Estimated by a model fitted to DFT

[surrogate HSE06] InGaZnO4 (P2/m), La on In's site next to interstitial O, an ordered alloy: E_b (> 0 is attractive) for (La(In)–O(i)) (q = 0) formed from La(In) (q = 0) + O(i) (q = 0) = 0.3 eV
[ML-predicted HSE06] h-boron nitride, N-site vacancy paired with Ti at the B position (remark: shallow levels aren't counted): (0/−1) charge transition level above the VBM = 4.2 eV